Machine-learning estimates, not calculations

| Compound | Case | Functional | E_b for Li_Hf (q = 0) + Li_Hf (q = +1) -> (Li_Hf-Li_Hf) (q = +1) (> 0 is attractive) [eV] |
|---|---|---|---|
| monoclinic HfO2 | Li–Li defect pair (Li_Hf–Li_Hf) | ML-estimated hybrid DFT (HSE06) | 1.13 |